{"formula": "palladium(111)/beryllium oxide (11−20) interface", "xc": "ML-r2SCAN+rVV10", "remark": "this method failed a lab check", "W_sep [J m⁻²]": 0.9}
{"formula": "platinum(111)/ε-TaN-structured tantalum nitride (10−11) interface", "xc": "ML-r2SCAN+rVV10", "remark": "this method failed a lab check", "W_sep [J m⁻²]": 4.0}
{"formula": "strontium(111)/C49-structured titanium disilicide (001) interface", "xc": "ML-r2SCAN+rVV10", "remark": "this method failed a lab check", "W_sep [J m⁻²]": 1.7}
{"formula": "osmium(0001)/zirconium carbide (001) interface", "xc": "ML-r2SCAN+rVV10", "remark": "this method failed a lab check", "W_sep [J m⁻²]": 3.4}
{"formula": "silver(111)/lithium chloride (110) interface", "xc": "ML-r2SCAN+rVV10", "remark": "this method failed a lab check", "W_sep [J m⁻²]": 0.5}
{"formula": "In(101) on ZnWO4(010) (wolframite structure)", "xc": "ML-r2SCAN+rVV10", "remark": "this method failed a lab check", "W_sep [J m⁻²]": 0.5}
{"formula": "La(001) on Ga2O3(01−12) (corundum structure)", "xc": "ML-r2SCAN+rVV10", "remark": "this method failed a lab check", "W_sep [J m⁻²]": 2.9}
{"formula": "palladium(001)/Al2SiO5(001) interface", "xc": "ML-r2SCAN+rVV10", "remark": "this method failed a lab check", "W_sep [J m⁻²]": 1.0}